{"compound": "orthorhombic ordered Cs₀.₅Li₀.₅Cl", "space_group": "No. 63", "method": "ML-r²SCAN", "electronic permittivity by r2SCAN": 2.53}
{"compound": "Y3Cu34Si2Ni24", "space_group": "P-4", "method": "ML-r²SCAN", "plasma frequency [eV]": 2.77}
{"compound": "amorphous HfO₂ with a largely disordered Lu₃Pd overlayer, interfacial oxygen 4.5 nm⁻²", "method": "ML-r²SCAN", "remark": "a learned potential made the glass; this method failed a lab check", "effective work function [eV]": 3.38}
{"compound": "hexagonal intermetallic Ti₄FeNi₂Ru", "space_group": "No. 180", "method": "ML-r²SCAN", "estimated band gap [eV]": 0.00}
{"compound": "GaAs(001)/ZrAs interface", "method": "ML-r²SCAN with HSE06 band edges", "remark": "this method failed a lab check", "electron barrier [eV]": 0.66}
{"compound": "tetragonal intermetallic ScPtNi₂", "space_group": "No. 139", "method": "ML-r²SCAN", "estimated band gap [eV]": 0.00}
{"compound": "Zn(0001) contact to monolayer SnO", "method": "ML-r²SCAN+rVV10 with HSE06 band edges", "remark": "this method failed a lab check", "electron barrier [eV]": 1.63}
{"compound": "triclinic calcium magnesium aluminum oxide CaMgAl₄O₈", "space_group": "No. 2", "system": "Al_Mg + Mg_Al antisite pair, charge: 0", "method": "ML-r²SCAN", "energy to exchange two nearby atoms [eV]": 1.01}
{"compound": "Fe4SiB", "space_group": "P3m1", "system": "(0001) surface", "method": "ML-r²SCAN", "surface energy [J/m²]": 2.13}
{"compound": "monoclinic gallium nitride GaN", "space_group": "No. 10", "system": "nitrogen self-interstitial (Nᵢ)", "method": "ML-HSE", "remark": "further charges may be stable", "transition level above valence band (+1/0) [eV]": 1.77}
{"compound": "orthorhombic sodium gallium oxide NaGa₂O₅(010) surface", "space_group": "No. 36", "method": "ML-r²SCAN+U", "surface energy [J/m²]": 0.52}
{"compound": "tetragonal Cd₂SnSiP₄", "space_group": "No. 82", "system": "lanthanum at the silicon position (LaSi)", "method": "an ML model of the study of a defect (r²SCAN, against HSE06's band edges)", "remark": "further charges may be stable", "defect's formation energy in mid-gap, under the growth that favours it [eV]": 2.68}
{"compound": "glassy Sn₀.₂₂Te₀.₆₉Se₀.₀₉", "method": "ML-r²SCAN with HSE06's shift", "remark": "a learned potential made the glass; this method failed a lab check", "estimated Tauc gap [eV]": 0.32}
{"compound": "LaCuS2", "space_group": "P21/c", "system": "Cr on Cu's site, in the growth that favours it most", "method": "ML-r²SCAN with HSE06 band edges", "remark": "further charges may be stable", "formation energy with Fermi level in mid gap [eV]": 1.50}
{"compound": "Pm-3m RuAl(100) on Immm Sr2PdO3(001)", "method": "ML-r²SCAN+rVV10 with HSE06 band edges", "remark": "this method failed a lab check", "electron barrier [eV]": 0.52}
{"compound": "rhombohedral Si₁₇C₁₈", "space_group": "No. 146", "method": "ML-r²SCAN", "hole mass [m_e]": 0.95}
{"compound": "cubic La(111) deposited on ZnAl₂S₄(100)", "method": "ML-r²SCAN+rVV10", "remark": "this method failed a lab check", "work of separation [J/m²]": 2.42}
{"compound": "orthorhombic Pt₅SiSb", "space_group": "No. 31", "method": "ML-r²SCAN", "bulk modulus [GPa]": 197}
{"compound": "glassy Mg₀.₂₇As₀.₁Se₀.₄₄S₀.₁₉", "method": "ML-r²SCAN+rVV10", "remark": "a learned potential made the glass", "Young's modulus [GPa]": 30.1}
{"compound": "orthorhombic LiInSe₂", "system": "hydrogen at the selenium position (HSe), growth conditions most conducive to defect formation", "method": "ML-r²SCAN+rVV10 with HSE06 band edges", "remark": "further charges may be stable", "formation energy with Fermi level in mid gap [eV]": 1.66}
{"compound": "glassy Si₀.₀₉Sb₀.₁₃Te₀.₇₈", "method": "ML-r²SCAN+D3", "remark": "a learned potential made the glass", "formation energy [eV/atom]": 0.06}
{"compound": "orthorhombic strontium zirconium titanium oxide Sr₅Zr₂Ti₃O₁₅", "space_group": "No. 25", "system": "titanium vacancy defect (VTi), growth conditions most conducive to defect formation", "method": "ML-r²SCAN with HSE06 band edges", "remark": "further charges may be stable", "formation energy with Fermi level in mid gap [eV]": 2.94}
{"compound": "melt-quenched amorphous Li₀.₅₅Ni₀.₄₅ (density 2.722 g/cm³)", "method": "ML-r²SCAN+rVV10", "remark": "a learned potential made the glass", "Young's modulus [GPa]": 112}
{"compound": "AlTi₄N₃(0001) deposited on InGaO₃(0001)", "method": "ML-r²SCAN+rVV10", "remark": "this method failed a lab check", "work of separation [J/m²]": 4.16}